Surrogate-model predictions (not simulated directly).

[ML-r2SCAN+rVV10] (HBr)(Br2) in P2_1/c, (001) face: ionization potential = 6.9 eV
[ML-r2SCAN meta-GGA] La3ScAg4 in P4/mmm: bulk modulus = 60 GPa
[an ML model of a dielectric-dependent hybrid+SOC] PbSnO3/BaZrO3 heterojunction on a (001) Y0.5Bi0.5Al0.25Lu0.75O3 substrate (remark: this method failed a lab check): electron barrier from the first layer into the second = 1.4 eV
[an ML model of a dielectric-dependent hybrid+SOC] β-Ga2O3/β-Al0.5In0.5GaO3 on β-AlGaO3(−201) (remark: this method failed a lab check): hole barrier from the first layer into the second = -0.5 eV